Estimates, from a fitted model

# ML-estimated high-frequency dielectric constant; ML-estimated bulk modulus B [GPa]; ML-estimated Debye temperature [K]; ML-estimated energy of formation [eV/atom]; ML-estimated average atomic volume [Å³]
NaAlS2: 3.8 34 315 -1.47 22.0
Cl5Cu0.7624Cd0.1906Sn3 (P63/mcm): 5.2 26 175 -0.94 26.4
Pb1.83Mg0.15Nb1.85O6.39: 5.7 90 305 -2.32 14.03
Ca2Mn(SeO3)3: 3.2 45 325 -1.90 15.16
KTbTe2: 6.0 30 187 -1.59 35.3
Bi0.37Al0.63PO4: 3.1 75 493 -2.59 12.25
Ta2CeS5: 13 90 287 -1.59 20.2
EuTaO4: 4.4 170 401 -3.44 12.57